SrDy4O9 in P2/c was studied in ML-r²SCAN, where its electronic permittivity equals 3.8.